However they are worded, all statements below give machine-learned estimates of the named method's results, not calculations or measurements. Some random noise has been added.

Here the work of separation (relaxed, with the impurity staying on whichever surface gives the lower energy) for the iridium(111)/zinc oxide (101̄0) stack with 13.9 atoms of Ti per square nanometre between the layers (remark: not checked against measurements) is given by surrogate r²SCAN as about 2.8 J m⁻².
Note that the surrogate r²SCAN+rVV10 relaxed work of separation (cost per unit area of detaching the film, with the impurity on the more favourable face) for a film of CuAu(101) on tungsten trioxide (001) with an amount of F equivalent to 0.81 ML at the interface (remark: this method failed a lab check: a work of adhesion's change between two substrates) is about 0.4 J m⁻².
The work of separation (relaxed, with the impurity staying on whichever surface gives the lower energy) obtained with surrogate r²SCAN for the tin(100)/zinc aluminate (001) interface with C at 1.29 monolayer coverage (remark: not checked against measurements) is 0.33 J m⁻².
At the surrogate r²SCAN+rVV10 level, the work of separation (relaxed separated slabs minus the joined interface, per unit area, with the impurity on its preferred side) for the tungsten(110)/titanium carbide (001) junction incorporating 3.6 atoms/nm² of H (remark: this method has passed no lab check, and failed one on pairs that react) is 3.6 J m⁻².
With the surrogate r²SCAN+rVV10 functional, the work of separation after relaxation for ruthenium dioxide (110) covered first with H at 1/4 monolayer coverage and then with platinum(001) (remark: this method has passed no lab check, and failed one on pairs that react) works out to 1.75 J m⁻².
